Estimates from a network trained on simulations for possibly hypothetical materials (not simulated directly).

Fr$_{2}$Cs$_{8}$Ga$_{7}$H$_{21}$ [C2/m] was studied in ML-HSE, where its estimated band-gap energy equals 3.48 eV. Within ML-DD-r2SCANH with spin-orbit coupling, AgAl$_{3}$As$_{2}$Te$_{2}$ [Cmm2] is found to have an estimated band-gap energy of 1.76 eV. CsK$_{2}$AuO$_{2}$ [Pnma] was studied in ML-HSEsol, where its estimated band-gap energy equals 3.38 eV. Within ML-DD-RSH-CAM with spin-orbit coupling, NaTaPd$_{2}$Se$_{4}$O$_{15}$ [P$\bar{1}$] is found to have an estimated band-gap energy of 4.74 eV. In3AsP2 [I-4m2] was studied in ML-HSE, where its estimated band-gap energy equals 1.03 eV. Within ML-HSE, BaPuF$_{6}$ [R$\bar{3}$] is found to have an estimated band-gap energy of 4.02 eV. Sc$_{3}$AsSe$_{3}$ [P6$_{3}$/m] was studied in ML-HSE, where its estimated band-gap energy equals 0.58 eV. Ca$_{16}$Sr$_{16}$OTe$_{31}$ [Cmm2] was studied in ML-HSEsol, where its estimated band-gap energy equals 2.25 eV. Within ML-HSE, Sr$_{3}$Ta$_{2}$S$_{7}$ [P3m1] is found to have an estimated band-gap energy of 0.00 eV. Within ML-HSE, Hg(PF6)Br [P1] is found to have an estimated band-gap energy of 3.30 eV. Within ML-HSEsol, RbAs3S6 [P21] is found to have an estimated band-gap energy of 2.48 eV. Within ML-G0W0 with spin-orbit coupling, ordered Sb$_{2}$Se$_{1.5}$S$_{1.5}$ [Pmc2$_{1}$] is found to have an estimated band-gap energy of 1.42 eV. NaSiGeSe$_{3}$ [C2/m] was studied in ML-HSE, where its estimated band-gap energy equals 1.74 eV. Rb$_{2}$YCsBr$_{6}$ [R3] was studied in ML-HSE, where its estimated band-gap energy equals 5.70 eV. KCaCrF$_{6}$ [P$\bar{3}$1c] was studied in ML-HSE, where its estimated band-gap energy equals 5.99 eV. Within ML-HSE, YAcNb$_{2}$O$_{8}$ [I$\bar{4}$] is found to have an estimated band-gap energy of 5.62 eV.